Estimates for ideal, clean interfaces

R-3m PdCoO2(0001) on a P6_3/mmc zirconium(0001) substrate by ML-predicted r2SCAN+rVV10 → work of separation 6.17 J m-2
I4/m Nb5Se4(100) on a P6/mmm SrPd5(10-10) substrate by ML-predicted r2SCAN+rVV10 → work of separation 1.58 J m-2